Within ML-r2SCAN, the (121) face of Cd$_{2}$Ga$_{2}$O$_{5}$ (#61) (from the bulk band edges) is found to have an E$_{vac}$ − E$_{VBM}$ of 6.75 eV.